ML-DFT (r2SCAN) gives Ti5CrIr4 in P4/mmm an atomisation energy per atom of 6.3 eV per atom.
ML-DFT (r2SCAN) gives Eu2Al13Ga9Cu6 in C2/m a hyperbolic bandwidth of 0.00 eV.
ML-r2SCAN+rVV10 and r2SCAN predicts that Mg3Sb2Se6 in I4/mmm has an average LO phonon energy of 22 meV.
ML-r2SCAN+rVV10 predicts that KNaPb2O5 in P42/mnm has an average volume per atom of 16 Å³/atom.
ML-r2SCAN shifted to the HSE06 gap predicts that HoOF (holmium oxyfluoride) in P21/c has a photon energy at which the direct absorption coefficient reaches 10 μm⁻¹ of 7.5 eV.
ML-HSE06+SOC predicts that Al0.8125Ga0.1875Sb/In0.5625Al0.4375As0.6875P0.3125 on InP(001) has a predicted energy gap of Al0.8125Ga0.1875Sb of 1.0 eV.
ML-r2SCAN+U gives CaCrF6 in R-3 a single-crystal elastic constant C44 of 31 GPa.
ML-DFT (r2SCAN) gives Sr2AgGa3Al4 in P63/mmc a product of bulk resistivity and mean free path (ρ0λ) along the optimal axis of 20 ×10⁻¹⁶ Ω m².
ML-r2SCAN+rVV10 gives K2GeP2 in R3 an energy separation between the two highest valence bands of 0.26 eV.
ML-DFT (r2SCAN) gives ZnMg in P-6m2 a DOS at the Fermi level of 0.27 per eV per atom.
ML-DFT (r2SCAN) predicts that Sr2Ir3AgZn4 in P-4m2 has an atomisation energy per atom of 3.7 eV per atom.
ML-DFT (r2SCAN) gives ScFe3Co2 in P6/mmm a 400–700 nm absorption cross section per volume of a sphere in water in the small-particle limit of 14 μm²/μm³.